Values estimated by a neural network for materials that may not exist (not calculations).

Calculations on Mg2Ru3Ta5 (I4/mcm) with ML-r²SCAN yield a magnitude of the spin polarisation of the Fermi-level density of states of 2.3 %.